Surrogate-model predictions

- hexagonal SrAgP(10$\bar{1}$0)/trigonal CaMg$_2$As$_2$(10$\bar{1}$1) stack: ML-r²SCAN+rVV10 work per unit area to separate the interface into two free surfaces 0.88 J/m²
- rhombohedral NaErS$_2$(10$\bar{1}$4)/cubic BaO(100) stack: ML-r²SCAN+rVV10 work per unit area to separate the interface into two free surfaces 1.03 J/m²
- tetragonal Ba$_4$Sb$_2$O(001)/pyrochlore La$_2$Sn$_2$O$_7$(100) stack: ML-r²SCAN+rVV10 work per unit area to separate the interface into two free surfaces 2.57 J/m²
- tetragonal Sn(101)/orthorhombic Pd$_2$B(101) stack: ML-r²SCAN+rVV10 work per unit area to separate the interface into two free surfaces 2.17 J/m²
- Cu3Au-type PaIr$_3$(111)/orthorhombic LaInO$_3$(110) stack: ML-r²SCAN+rVV10 (remark: this method failed a lab check: work of separation) work per unit area to separate the interface into two free surfaces 2.75 J/m²
- R-3m BaGeF6(01-12) on Pnma Sr3SiO(100): ML-r²SCAN+rVV10 work per unit area to separate the interface into two free surfaces 1.18 J/m²
- cubic ZrMo$_2$(100)/orthorhombic CuTe(001) stack: ML-r²SCAN+rVV10 work per unit area to separate the interface into two free surfaces 2.56 J/m²
- tetragonal Hf$_2$Ge(211)/rock-salt CdO(100) stack: ML-r²SCAN+rVV10 (remark: this method failed a lab check: work of separation) work per unit area to separate the interface into two free surfaces 2.57 J/m²
- orthorhombic IrGe(101)/orthorhombic Ru$_4$Si$_3$(001) stack: ML-r²SCAN+rVV10 work per unit area to separate the interface into two free surfaces 3.36 J/m²
- orthorhombic YGe(010)/tetragonal AgYTe$_2$(100) stack: ML-r²SCAN+rVV10 (remark: this method failed a lab check: work of separation) work per unit area to separate the interface into two free surfaces 1.04 J/m²
- L12 ScRh$_3$(110)/perovskite CaSnO$_3$(010) stack: ML-r²SCAN+rVV10 (remark: this method failed a lab check: work of separation) work per unit area to separate the interface into two free surfaces 2.71 J/m²
- tetragonal CuInSe$_2$(101)/tetragonal AgAlSe$_2$(101) stack: ML-r²SCAN+rVV10 work per unit area to separate the interface into two free surfaces 0.76 J/m²
- cubic ScPd$_3$(111)/cubic SiGe(110) stack: ML-r²SCAN+rVV10 (remark: this method failed a lab check: work of separation) work per unit area to separate the interface into two free surfaces 2.9 J/m²
- cubic Ta$_3$Al$_2$C(110)/orthorhombic BaTiO$_3$(010) stack: ML-r²SCAN+rVV10 (remark: this method failed a lab check: work of separation) work per unit area to separate the interface into two free surfaces 2.02 J/m²
- Pm-3m ZrIr3(110) on F-43m VFeSb(110): ML-r²SCAN+rVV10 (remark: this method failed a lab check: work of separation) work per unit area to separate the interface into two free surfaces 4.74 J/m²
- hexagonal Ni$_3$N(0001)/orthorhombic Sr$_2$Ge(010) stack: ML-r²SCAN+rVV10 (remark: this method failed a lab check: work of separation) work per unit area to separate the interface into two free surfaces 2.47 J/m²
- fcc Co(100)/rhombohedral NaLuS$_2$(10$\bar{1}$4) stack: ML-r²SCAN+rVV10 (remark: this method failed a lab check: work of separation) work per unit area to separate the interface into two free surfaces 1.34 J/m²
- C40 NbGe$_2$(0001)/trigonal ZrSe$_2$(0001) stack: ML-r²SCAN+rVV10 (remark: this method failed a lab check: work of separation) work per unit area to separate the interface into two free surfaces 0.81 J/m²
- Sb(0001)/MnP-type PtSi(210): ML-r²SCAN+rVV10 (remark: this method has passed no lab check, and failed one on pairs that react) reversible work per unit area to separate the interface into two free surfaces 0.84 J/m²
- bcc Na(110)/cubic MgRh$_2$O$_4$(110) stack: ML-r²SCAN+rVV10 (remark: this method failed a lab check: work of separation) work per unit area to separate the interface into two free surfaces 2.67 J/m²
- cubic Ir$_3$Ge$_7$(110)/hexagonal TaS$_2$(0001) stack: ML-r²SCAN+rVV10 work per unit area to separate the interface into two free surfaces 1.13 J/m²
- hexagonal Zn(0001)/orthorhombic Sc$_2$Te$_3$(001) stack: ML-r²SCAN+rVV10 (remark: this method failed a lab check: work of separation) work per unit area to separate the interface into two free surfaces 0.51 J/m²
- hexagonal Pt$_2$Si$_3$(0001)/trigonal Ho$_2$O$_2$Se(01$\bar{1}$1) stack: ML-r²SCAN+rVV10 (remark: this method failed a lab check: work of separation) work per unit area to separate the interface into two free surfaces 1.58 J/m²
- hexagonal WC(11$\bar{2}$0)/rock-salt InTe(100) stack: ML-r²SCAN+rVV10 work per unit area to separate the interface into two free surfaces 1.78 J/m²